Formula & Symmetry & System & Method & Result \\
\hline
CaMgO2 & Cm & (010) surface, from the bulk band edges & ML-DFT-r2SCAN & ionization potential (IP) 4.62 eV \\
FePd$_2$Sn & P4/nmm & - & ML-DFT-r2SCAN & ΔE$_f$ -0.26 eV per atom \\